| Formula | Theory | Remark | Static dielectric constant |
|---|---|---|---|
| amorphous La₂₂.₃Zr₁₀.₆Sr₆.₃O₆₀.₉ | ML-r²SCAN | a learned potential made the glass | 23 |
| amorphous Si–B–Al–O–N (24.8 at.% Si, 10.5 at.% B, 2.3 at.% Al, 50 at.% O and 12.5 at.% N) | ML-r²SCAN | a learned potential made the glass | 4.4 |
| amorphous Hf94Ni6 oxide | ML-r²SCAN | a learned potential made the glass | 19 |
| amorphous ZrSbSeS (atomic ratio Zr:Sb:Se:S = 23:19:50:8) | ML-r²SCAN | a learned potential made the glass | 25 |
| amorphous LaSeS (atomic ratio La:Se:S = 31:16:53) | ML-r²SCAN | a learned potential made the glass | 22 |
| amorphous Al₁₇.₈Ta₁₅.₈O₆₆.₃ | ML-r²SCAN | a learned potential made the glass | 12 |
| amorphous Al₂₆.₆Ti₈.₆Sr₃.₉O₆₀.₉ | ML-r²SCAN | a learned potential made the glass | 12 |
| amorphous Ti–Si–K–O–N (28 at.% Ti, 4.3 at.% Si, 3.2 at.% K, 61.3 at.% O and 3.2 at.% N) | ML-r²SCAN | a learned potential made the glass | 23 |
| amorphous GePTeS (atomic ratio Ge:P:Te:S = 25:13:24:38) | ML-r²SCAN | a learned potential made the glass | 12 |
| amorphous Si₁₇.₈Zn₁₀.₈Al₁₀O₆₁.₄ | ML-r²SCAN | a learned potential made the glass | 6.8 |
| amorphous Si₂₃.₄Sr₆.₄Hf₅.₇O₆₄.₅ | ML-r²SCAN | a learned potential made the glass | 7.3 |
| amorphous In₂₇.₉Ga₇.₈Zn₅.₃O₅₈.₉ | ML-r²SCAN | a learned potential made the glass | 15 |